Estimates, from a fitted model

Assume the ML-estimated band-gap energy of BaLi2Ge0.4S4Si0.6 is 3.8 electron-volts.
RbNd(TeO3)2 possesses an ML-estimated band gap E_g of 3.42 electronvolts.